Surrogate-model predictions for real and hypothetical materials (not calculations)

At the ML-r²SCAN level, the crystalline PbC/ZrO2 interface (remark: a learned potential made the glass) shows an unrelaxed W_sep of 0.8 J m-2.

According to ML-r²SCAN, the Ti3Pt/SiO2 interface (remark: a learned potential made the glass) has an unrelaxed W_sep of 2.8 J m-2.